Within ML-r2SCAN, LiHF2 (lithium hydrogen fluoride) (I4/mcm) is found to have a m_e* of 0.65 m0.
NaSbWO6 (Cm) was studied in ML-r2SCAN, where its m_e* equals 1.24 m0.
Sc2TiSnO6 (R-3) was studied in ML-r²SCAN+rVV10, where its m_e* equals 2.9 m0.
Within ML-r²SCAN+rVV10, RbLiPoCl6 (P312) is found to have a m_e* of 1.88 m0.
Within ML-r²SCAN+rVV10, ordered Rb0.5Cs0.5Te (P-62m) is found to have a m_e* of 0.38 m0.
Within ML-r²SCAN+U, Rb3AsO5 (P4/ncc) is found to have a m_e* of 0.91 m0.
Fr2IrBr6 (I4/mmm) was studied in ML-r²SCAN+rVV10, where its m_e* equals 5.8 m0.
Within ML-r2SCAN, SrNbGa12AsO23 (Imm2) is found to have a m_e* of 2.8 m0.